Ba3La9TiCr2 (21-30) (space group P-31m) / ML-DFT-r2SCAN / surface energy σ: 0.60 J/m2
Zr2TiSiO4 (space group Pc), neutral O vacancy, O-rich / ML-DFT-HSE06 / defect formation enthalpy ΔHf: 5.48 eV
Th4GaC2 (001) (space group Cmcm) / ML-DFT-r2SCAN / surface energy σ: 1.11 J/m2
Cs3Mn2Br7 (space group I4/mmm) / ML-r²SCAN+U+rVV10 / conduction-band effective mass: 0.48 m0
Bi (01-12) contact to ML GaSe / ML-r²SCAN+rVV10 with HSE06 band edges (remark: this method failed a lab check) / Ec − EF at the interface: 0.80 eV
ThP (100) [Fm-3m]/CuCrO2 (1-102) [R-3m] stack / ML-r²SCAN+rVV10 with HSE06 band edges (remark: this method failed a lab check) / Ec − EF at the interface: 1.26 eV
crystalline Pb3HfC4 on amorphous HfO2 / ML-DFT-r2SCAN (remark: a learned potential made the glass) / unrelaxed W_sep: 1.00 J/m2
zirconium germanate (space group R-3m), Zr hopping between interstitial positions, ion charge: 4, path: the easiest / ML-r²SCAN on a learned potential's paths / diffusion barrier: 2.81 eV
Cu3Au8 (space group C2/m) / ML-DFT-r2SCAN / formation energy from the elements: -0.02 eV/atom
β-(AlxGa1−x)2O3 (x = 0.125)/β-Ga2O3 interface on β-Al1.25In0.5Ga0.25O3(−201) / an ML model of a dielectric-dependent hybrid + SOC (remark: this method failed a lab check) / conduction band offset ΔEc (positive if lower in β-Al0.25Ga1.75O3): -0.16 eV
Ca4Ti3O10 (space group Fmm2), O-site N / ML-r²SCAN with HSE06 band edges (remark: further charges may be stable) / charge-state transition level (0/1+) referenced to the VBM: 1.48 eV
YCo2Si2 (space group I4/mmm) / ML-DFT-PBEsol / electron-phonon resistivity at 300 K: 12.7 μΩ cm
GaAs1−xSbx (x = 0.625)/InxGa1−xP (x = 0.75) interface on InP(001) / ML-HSE06 + SOC (remark: this method failed a lab check) / valence band offset ΔEv (positive if lower in In0.75Ga0.25P): 0.85 eV
non-crystalline gallium zinc indium tin oxide (Zn/(Ga+Zn+In+Sn) = 0.25, In/(Ga+Zn+In+Sn) = 0.24, Sn/(Ga+Zn+In+Sn) = 0.21) / ML-r²SCAN+rVV10 (remark: a learned potential made the glass) / material density: 6.10 g/cm3
MgH2 (110) [P4_2/mnm] on a PtS2 (0001) [P-3m1] substrate / ML-r²SCAN+rVV10 (remark: this method failed a lab check) / work of separation (WoS): 0.31 J/m2
NiAl (110) contact to ML h-BN / ML-r²SCAN+rVV10 with HSE06 band edges (remark: this method failed a lab check) / Ec − EF at the interface: 3.43 eV
AlAs/In0.625Al0.375As0.9375P0.0625 interface on InP(110) / ML-HSE06 + SOC (remark: this method failed a lab check) / valence band offset ΔEv (positive if lower in In0.625Al0.375As0.9375P0.0625): -0.22 eV
Ti3Ge (110) [I-4]/InSe (0001) [P-6m2] stack / ML-r²SCAN+rVV10 with HSE06 band edges (remark: this method failed a lab check) / Ec − EF at the interface: 0.65 eV
Ca2CoGa4Ge2 (space group I4/mmm) / ML-DFT-r2SCAN / electron-phonon resistivity at 300 K: 38.9 μΩ cm
Ba2HgAs2 (space group Cmc2_1) / ML-r²SCAN and r²SCAN+rVV10 / static relative permittivity: 20.6
TiFe on β-Ga2O3(-201) / ML-r²SCAN with HSE06 band edges (remark: this method failed a lab check) / Ec − EF at the interface: -0.32 eV
In on ZnSe(110) / ML-DFT-r2SCAN / areal energy density of the interface: 0.02 J/m2
ML WS2/Ca0.7Si0.3O1.3 interface / ML-r²SCAN with hybrid band edges (remark: a learned potential made the glass; this method failed a lab check) / conduction band offset ΔEc (positive if lower in WS2): 3.19 eV
GeIrTe (space group Pbca), one germanium and one iridium atom with their lattice sites swapped, charge: 0 / ML-DFT-r2SCAN / formation energy of a pair of neighbouring anti-site defects: 3.73 eV